Surrogate-model predictions

bulk 2H-MoS2, I substituting for S adjacent to a single Nb atom replacing Mo / ML-HSE06 / binding energy of the 0 complex 0.56 eV
zinc-blende InP, nearest-neighbor pair of substitutional Ti on the In sublattice and Be on the In site / estimated HSE06 (remark: shallow levels aren't counted) / 0/-1 ionization level above the VBM 1.28 eV
monoclinic HfO2, substitutional N on the O site and the V_Hf defect on neighbouring sites / estimated HSE06 / binding energy (Fermi level at the conduction band's bottom) -1.02 eV
orthorhombic Si2N2O, Ti substituting for Si as a nearest neighbour of the F-on-O substitution / estimated HSE06 / energy released by the reaction F_O(+1) + Ti_Si(-1) → F_O–Ti_Si(0) 1.83 eV
GaP (F-43m), mobile interstitial C carrying total charge -1, zinc-blende / surrogate HSE06 / activation energy for migration 1.05 eV
diamond-cubic Ge (Fd-3m), Al_Ge-Fe_i complex / surrogate HSE06 / binding energy of the neutral pair 1.03 eV
α-quartz SiO2 (P3221), N at an O site paired with the Si vacancy / surrogate HSE06 / binding energy (positive if they attract) (N_O(-1) + v_Si(0) → N_O–v_Si(-1)) 3.27 eV
3C-SiC, Sc in interstitial configuration carrying total charge +3 / ML-estimated HSE06 / hopping barrier for long-range diffusion 2.59 eV